NNaOSi (No. 33)
functional: ML-r2SCAN shifted to the HSE06 gap
absorption threshold for vertical transitions at α = 10 μm⁻¹: 7.2 eV

InLiSSe (No. 24)
functional: ML-r2SCAN+rVV10 shifted to the HSE06 gap
absorption threshold for vertical transitions at α = 10 μm⁻¹: 3.7 eV

sodium calcium aluminum phosphide Na3Ca3AlP4 (No. 186)
functional: ML-r2SCAN shifted to the HSE06 gap
absorption threshold for vertical transitions at α = 10 μm⁻¹: 3.0 eV

K2NiPuO6 (I4/mmm)
functional: ML-r2SCAN+U shifted to the HSE06 gap
absorption threshold for vertical transitions at α = 10 μm⁻¹: 1.9 eV

Sr4MgSF8 (P4mm)
functional: ML-r2SCAN shifted to the HSE06 gap + spin-orbit coupling
absorption threshold for vertical transitions at α = 10 μm⁻¹: 6.1 eV

C4Cl4F12S2Te (No. 14)
functional: ML-r2SCAN+rVV10 shifted to the HSE06 gap
absorption threshold for vertical transitions at α = 10 μm⁻¹: 4.2 eV

barium aluminum telluride Ba3Al2Te6 (No. 15)
functional: ML-r2SCAN+rVV10 shifted to the HSE06 gap
absorption threshold for vertical transitions at α = 10 μm⁻¹: 3.2 eV

BaHfNpV4O13 (C2/c)
functional: ML-r2SCAN+U shifted to the HSE06 gap
absorption threshold for vertical transitions at α = 10 μm⁻¹: 2.5 eV